Rough figures, taken from calculations and perturbed at random

alpha-Al2O3 (R-3c), F on the O sublattice in the first coordination shell of La on the Al sublattice by approximate HSE06 (remark: the host may rearrange around F_O–La_Al(+3)) → ε(+3/+2) referenced to the valence band edge 0.59 eV
HfZrO4 (Pc), La occupying one Zr site next to Ti at a site normally held by Hf, an ordered alloy by approximate HSE06 → -1/-2 charge-state transition energy above the VBM 4.04 eV
monoclinic HfO2, indium substituting for hafnium by approximate HSE06 (remark: the host may rearrange around In_Hf(+1)) → E(+1/0) − E_VBM 0.41 eV
diamond, P_C-S_C complex by approximate HSE06 → thermodynamic charge transition level (+2/+1) from the valence band 2.1 eV
silicon, single O interstitial and one Zn atom in place of a host Si atom side by side by approximate HSE06 → -1/-2 ionization level above the VBM 0.73 eV
rutile GeO2, first-neighbour pair formed by As at a site normally held by Ge and substitutional As on the Ge site by approximate HSE06 → +2/0 level, VBM-referenced 2.96 eV
monoclinic ZrO2 (P21/c), O_i defect and substitutional Nb on the Zr site on neighbouring sites by approximate HSE06 (remark: Nb_Zr–O_i(+1) is lower with its parts further apart) → ε(+2/+1) referenced to the valence band edge 1.16 eV
cubic GaAs, O_As-V_Ga complex by approximate HSE06 → ε(0/-1) above the valence band maximum 0.2 eV
wurtzite GaN, nearest-neighbor pair of a F interstitial and C replacing a Ga atom by approximate HSE06 (remark: C_Ga–F_i(+2) can rearrange into a lower defect; C_Ga–F_i can rearrange into a lower defect) → ε(+2/+1) above the valence band maximum 0.18 eV
wurtzite AlN (P63mc), C_N substitutional defect in the first coordination shell of a single Al vacancy by approximate HSE06 (remark: C_N–v_Al(+3) can rearrange into a lower defect; C_N–v_Al(+3) may not be converged; C_N–v_Al(+2) can rearrange into a lower defect; C_N–v_Al(+2) may not be converged; C_N–v_Al can rearrange into a lower defect) → (+3/+2) level measured from the valence band maximum 0.9 eV
rock-salt MgO, 1NN complex of F substituting for O with a single Ga atom replacing Mg by approximate HSE06 → +2/0 thermodynamic level (from VBM) 4.86 eV
bixbyite In2O3, Ge-on-In substitution as a nearest neighbour of substitutional Mo on the In site by approximate HSE06 → ε(+4/+3) above the valence band maximum 1.19 eV
4H-SiC, carbon vacancy beside germanium on the silicon site by approximate HSE06 → thermodynamic 0/-1 level above the valence band 2.89 eV
rhombohedral LaAlO3 (R-3c), nearest-neighbour pair of a single N atom replacing O and Si substituting for Al by approximate HSE06 → thermodynamic charge transition level (+1/0) from the valence band 2.08 eV
beta-Si3N4, O atom occupying a N site paired with Si at a N site by approximate HSE06 → transition level above valence band (-1/-2) 4.62 eV
wurtzite BeO (P63mc), vacancy of Be next to a vacancy of Be by approximate HSE06 (remark: v_Be–v_Be(-3) may not be converged; v_Be–v_Be can rearrange into a lower defect) → transition level above valence band (-2/-3) 2.96 eV
fluorite CaF2, vacancy of F next to a vacancy of F by approximate HSE06 → +1/0 thermodynamic level (from VBM) 7.68 eV